Approximate values from a learned model for materials that may not exist

1. Nb<sub>2</sub>LaK<sub>3</sub>O<sub>8</sub> [P-3m1]: ML-r2SCAN meta-GGA hole mass 5.9 m_e
2. TiMoBr7Cl [I-4]: ML-r²SCAN+U+rVV10 hole mass 4.2 m_e
3. CeTl12Hg3Sb3Te15 [Pnnm]: ML-r²SCAN+rVV10 hole mass 0.86 m_e
4. Ga4GeS4 [R3]: ML-r²SCAN+rVV10 hole mass 1.06 m_e